Estimated by a model fitted to DFT

C2/c Cu6Sn5(001) on Pnma SrRuO3(010) by ML-estimated r²SCAN+rVV10 => work of separation 1.7 J/m²